formula; method; remark; ΔVth [V]
SiO2/HfO2 (amorphous, oxide dipole layer with Sr/Th = 75/25); ML-r²SCAN; "a learned potential made the glass; this method failed a lab check; the HfO2 is largely crystalline"; -0.984
amorphous SiO2/HfO2 with an oxide layer of 75% Sn and 25% Ta; ML-r²SCAN; "a learned potential made the glass; this method failed a lab check; the HfO2 is largely crystalline"; -0.092